orthorhombic Ca1 Pd2 Si5 (Immm) was studied in ML-r2SCAN, where its daylight through a 10 nm film equals 22.3 %. orthorhombic ordered Hg₀.₅Zn₀.₅Se (Pmn2₁) was studied in ML-r2SCAN, where its electron mass (along c) equals 0.062 m_e. tetragonal Al2 S1 Te2 (P4₁) was studied in ML-r2SCAN, where its total infrared intensity equals 2154 km/mol. Within ML-HSE06, orthorhombic Cu1 Mg1 Mn1 O6 Te1 (Cmmm) is found to have an electronic polarisability of 13.6 Å³ per formula unit. RhPd2AgIn4 (R-3m) was studied in ML-r2SCAN, where its resistivity times mean free path along best axis equals 10.4 ×10⁻¹⁶ Ω m². monoclinic Ni1 Rh1 Te4 (P2₁/c) was studied in ML-r²SCAN+rVV10, where its net magnetic moment equals 0.000 μB/atom. Within ML-r2SCAN, tetragonal Cl1 Cs1 Se4 (I4₁/amd) is found to have an electron mass (along c) of 0.84 m_e. Within ML-r²SCAN+rVV10, tetragonal Cu2 Ir1 P1 Zr1 (P4/mnc) is found to have a size of the spin polarisation at Fermi level of 3.9 %.